These calculated values have been blurred a little, so none is exact.

The approximate DFT-r2SCAN number for the peak energy of the highest guest-atom jump of Ti migration by the vacancy mechanism in Ni (Fm-3m, fcc, on Ni's site, paired with a vacancy of Ni) is about 0.48 eV.
According to approximate DFT-r2SCAN, the peak energy of the highest guest-atom jump for S migration by the vacancy mechanism in GaP (F-43m, zinc-blende, on P's site, paired with a vacancy of P, charge +2) (remark: The guest and the vacancy have formal charges of one sign, so they may repel, and be kept together only by the definition) equals about 2.9 eV.
The predicted peak energy of the highest guest-atom jump for diffusion of hafnium-site zirconium via hafnium vacancies in polar orthorhombic hafnia (q = -4) (remark: The r2SCAN search in 96 sites also met a path whose top is at only about 2.3 eV), using approximate DFT-HSE06, is about 2.87 eV.
Modelling diffusion of boron-site beryllium via boron vacancies in zinc blende boron nitride (q = -4) (remark: The guest and the vacancy have formal charges of one sign, so they may repel, and be kept together only by the definition) with approximate DFT-HSE06, one finds that the peak energy of the highest guest-atom jump is about 2.33 eV.
With approximate DFT-r2SCAN, the peak energy of the highest guest-atom jump for diffusion of aluminum-site gallium via aluminum vacancies in zinc blende aluminum arsenide (q = -3) is about 2.26 eV.
Turning to diffusion of silicon-site selenium via silicon vacancies in diamond-cubic silicon (q = +1, unpaired electrons: 1) (remark: The lowest form's or the saddle's largest moves, in the smaller cell and then in HSE06, add up to over 0.8 Å, so HSE06's value is less sure), the approximate DFT-r2SCAN peak energy of the highest guest-atom jump amounts to about 1.3 eV.
Evaluating the peak energy of the highest guest-atom jump for diffusion of beryllium-site gallium via beryllium vacancies in wurtzite beryllium oxide (q = -1) with approximate DFT-r2SCAN gives about 0.5 eV.
Property: peak energy of the highest guest-atom jump; system: diffusion of oxygen-site nitrogen via oxygen vacancies in monoclinic zirconium dioxide (q = +1); approximate DFT-HSE06 value: 1.68 eV.
The table lists the approximate DFT-HSE06 peak energy of the highest guest-atom jump for diffusion of yttrium-site boron via yttrium vacancies in bixbyite yttria (q = -3) as 1.9 eV.
The approximate DFT-HSE06 functional places the peak energy of the highest guest-atom jump for diffusion of scandium-site tin via scandium vacancies in bixbyite scandia (q = -2) at about 2.9 eV.
For diffusion of silicon-site germanium via silicon vacancies in diamond-cubic silicon (q = 0), we find the approximate DFT-HSE06 peak energy of the highest guest-atom jump to be 0.12 eV.
Within approximate DFT-r2SCAN, the peak energy of the highest guest-atom jump for diffusion of aluminum-site scandium via aluminum vacancies in corundum aluminum oxide (q = -3) comes to 3.0 eV.
The peak energy of the highest guest-atom jump that approximate DFT-HSE06 assigns to diffusion of magnesium-site aluminum via magnesium vacancies in rock salt magnesium oxide (q = -1) is about 2.1 eV.
Q: What is the approximate DFT-r2SCAN peak energy of the highest guest-atom jump for diffusion of zinc-site tin via zinc vacancies in zinc blende ZnS (q = 0)? A: 1.49 eV.
